formula  space group  theory  imaginary dielectric function ε2 (interband only) at 0.5 eV
NdPdPb  P63mc  ML-r2SCAN  25.9
Mn5CoS8  F-43m  ML-r2SCAN  30.6
IrTl  P4/mmm  ML-r2SCAN  32.1
ThNiCu  Pmma  ML-r2SCAN  85
HfZr2Ge3  Pmmn  ML-r2SCAN  60
Mn2RhC  P63/mmc  ML-r2SCAN  79
Sc2GeN  R-3m  ML-r2SCAN  29.8
Sc2Hf3Zn2  R3m  ML-r2SCAN  54
Mg8Te  I4/mmm  ML-r2SCAN  124
BaMg5Sn2  P4/mmm  ML-r2SCAN  26.0
Nb2Ni2In  P4/mbm  ML-r2SCAN  48
Y4PdTeSe2  P2/m  ML-r²SCAN+rVV10  47
Sc2TiAl  P4/mmm  ML-r2SCAN  40.7
LaAu4BAl2  R-3m  ML-r2SCAN  55
Ba3Ca2Sb4  C2/m  ML-r²SCAN+rVV10  0.80
BaCu2BS4  I-42m  ML-r2SCAN  17.5
MgPdCu14  P4/mmm  ML-r2SCAN  84
Ca5La10NiAg12Pd2  P4/mmm  ML-r2SCAN  86
Sc4Ti5Si2  P2/m  ML-r2SCAN  64
Sr4Si3Ni3PdPt2  P21/m  ML-r2SCAN  47
YSbNi  Imma  ML-r2SCAN  20.9
Mn8V6In3Si3Ge  P4/mmm  ML-r2SCAN  46
ScMo6Sb8  R-3  ML-r2SCAN  32.8
VNb2Rh5  I4/mmm  ML-r2SCAN  83